crystal & symmetry & method & static dielectric constant \\
\hline
SnW3Se8 & P21/c & ML-r2SCAN and r2SCAN+rVV10 & 13.4 \\
Na7SbO6 & R3 & ML-r2SCANh & 7.8 \\
AgCuZnSiTe$_4$ & Pc, monoclinic & ML-r2SCAN and r2SCAN+rVV10 & 11.4 \\
GdO(OH) & P21/m & ML-r2SCAN, with HSE06's ε∞ & 15.1 \\
Mg$_4$Si$_3$Ge$_3$O$_{16}$ & C2, monoclinic & ML-r2SCAN and HSE06 & 9.5 \\
Ca$_5$VO$_6$ & C2/m, monoclinic & ML-r2SCAN+U and HSE06 & 12.1 \\
Ga11Po3Te9As3 & Pmm2 & ML-r2SCAN and r2SCAN+rVV10 & 13.1 \\
SrTiSiO$_5$ & C2/c, monoclinic & ML-r2SCAN meta-GGA & 47.1 \\